These calculated values have been blurred a little, so none is exact.

For the Ga-doped a-Ti₀.₅₀(Si,Ge)0.50/Si₀.₅Ge₀.₅ contact (sample 4, dopant on Ge site 3 in plane 4, with 1 Ge and 3 Si neighbors), the ΔΦBn expected from approximate r2SCAN (Ansatz, on VASP's structure) is 0.60 eV.
The lowest energy found relative to the nearest-neighbour configuration for defects 4.6 Å apart in charge state 0 that approximate r²SCAN assigns to the complex formed by Ta incorporated on the Hf sublattice and N incorporated on the O sublattice in monoclinic HfO₂ is about 0.5 eV.
According to approximate HSE06, the complex binding energy for neutral defects (positive = bound) for the complex formed by Zn incorporated on the Al sublattice and Y incorporated on the Al sublattice in corundum (Al₂O₃) equals about 0.34 eV.
Method: approximate r2SCAN+rVV10 with HSE06 band edges; property: valence band offset Ev(CaMnO₃) − Ev(Ca₃VN₃); structure: the orthorhombic CaMnO₃(010)/orthorhombic Ca₃VN₃(100) interface; value: about -1.2 eV.
For the E_seg (bulk → site) of As for Si in plane 2 (site 1, with 4 Si as neighbours) at a contact of amorphous Ti0.50Si0.50 on Si, sample 1, approximate r2SCAN (VASP, relaxed) yields about -0.66 eV.
Evaluating the migration barrier in all three dimensions for diffusion of Rh-site Co via Rh vacancies in Rh (Fm3̄m, fcc) with approximate r²SCAN gives 1.18 eV.
What does approximate r2SCAN (VASP, relaxed, spin orbit: False) give for the E_seg (bulk → site) of the In-doped a-Ti₀.₃₃(Si,Ge)0.67/Si₀.₅Ge₀.₅ contact (sample 3, dopant on Ge site 4 in plane 3, with 3 Ge and 1 Si neighbors)? -0.5 eV.
